Estimated by a model fitted to DFT

Within ML-predicted HSE06, a H_i interstitial beside manganese at a hafnium site in HfSiO4 (I41/amd) is found to have an energy lowering upon pairing, Mn_Hf(-2) + H_i(-1) → Mn_Hf–H_i(-3) of -0.6 eV.
O at an interstitial site paired with Zn at a site normally held by W at nearest-neighbour distance in bulk 2H-WS2 was studied in ML-estimated HSE06, where its binding energy (positive if they attract) (Fermi level at mid-gap) equals 0.31 eV.
Lutetium incorporated on the hafnium sublattice complexed with interstitial vanadium in o-hafnium oxide (Pca21) was studied in estimated DFT-HSE06, where its pairing energy for neutral pair from neutral constituents (positive = bound) equals 4.05 eV.
Within ML-predicted r2SCAN, mobile interstitial Co in the +3 charge state in CaF2 (Fm-3m) (fluorite-type) is found to have a migration enthalpy of 2.54 eV.
Within estimated HSE06, a complex of Hf replacing a Ga atom and a Sn_Ga substitution in wurtzite GaN (P63mc) (remark: shallow levels aren't counted) is found to have a transition level for +1/0 relative to the VBM of 3.17 eV.
A nearest-neighbor pair of a Cu interstitial and N in place of one O atom in α-SnO was studied in surrogate HSE06, where its binding energy (positive if they attract) (between neutral defects) equals 1.16 eV.
Within ML-estimated HSE06, a nickel interstitial beside a germanium atom occupying a carbon site in 4H-SiC is found to have a neutral binding energy of 0.27 eV.
Within ML-predicted HSE06, a Ni interstitial beside a Fe atom at an interstitial site in hexagonal La2O3 is found to have a binding energy, neutral complex from neutral partners of 0.42 eV.
Within surrogate r2SCAN, the +1 state of substitutional Na on the Ga sublattice diffusing with a Ga vacancy in GaSb (F-43m) (zinc-blende) is found to have a diffusion barrier of 1.67 eV.
Within ML-HSE06, Ru on interstitial sites [0] in GaP (F-43m) (zinc-blende) is found to have a migration barrier of 0.98 eV.
The V_Si-Fe_i complex in zinc-blende SiGe (F-43m) (an ordered alloy) was studied in estimated HSE06 (remark: shallow levels aren't counted), where its transition level above valence band (0/-1) equals 0.58 eV.
Sb_int(-1) in bulk 2H-MoS2 was studied in surrogate r2SCAN, where its activation energy for migration equals 0.97 eV.
Within ML-estimated HSE06, the 1NN complex of S at a site normally held by Si with one Ag atom in place of a host Si atom in silicon (remark: shallow levels aren't counted) is found to have a transition level above valence band (+2/+1) of 0.02 eV.
Mg on Sn's site next to Te on O's site in cassiterite (SnO2) was studied in ML-HSE06 (remark: shallow levels aren't counted), where its transition level above valence band (+4/+2) equals 0.98 eV.
Within ML-predicted HSE06, the B_Al-Se_N pair in wurtzite AlN (remark: shallow levels aren't counted) is found to have a transition level below conduction band (+4/+1) of 5.43 eV.
A beryllium interstitial paired with a C_i interstitial in bixbyite In2O3 (Ia-3) was studied in surrogate HSE06 (remark: shallow levels aren't counted), where its thermodynamic charge transition level (+4/+2) from the valence band equals 1.49 eV.
Within surrogate HSE06, the first-neighbour pair formed by B on the Sr sublattice and B occupying one Sr site in tetragonal SrTiO3 is found to have a Fermi-level-dependent binding energy at the host's own trapped hole's level of 0.38 eV.
Zr_C + V_C complex in charge state 0 in C (Fd-3m) (diamond-cubic) was studied in ML-predicted r2SCAN, where its kinetic barrier to long-range diffusion equals 8.14 eV.
Si_i, q = +2 in cuprite Cu2O was studied in ML-r2SCAN, where its activation energy for migration equals 0.78 eV.
Be on Al's site next to interstitial Na in sapphire (Al2O3) was studied in ML-estimated HSE06, where its energy released by the reaction Be_Al(+1) + Na_i(+1) → Be_Al–Na_i(+2) equals 0.22 eV.
Within estimated HSE06, Li on Zn's site next to interstitial Cu in zinc-blende ZnS is found to have a complex binding energy with E_F at mid-gap of 0.84 eV.
Within ML-HSE06, S substituting for As next to Sb on the Al site in cubic AlAs (remark: shallow levels aren't counted) is found to have an energy of the +3/+2 transition above the valence band top of 0.22 eV.
Ga hopping via vacancies in YF3 (Pnma) (orthorhombic, on F's site, paired with a vacancy of F, charge +5) was studied in ML-r2SCAN, where its activation energy for migration equals 1.97 eV.
Within surrogate HSE06, the 1NN complex of one Cl atom in place of a host O atom with the C_O substitutional defect in rutile GeO2 is found to have a binding energy, neutral complex from neutral partners of 2.21 eV.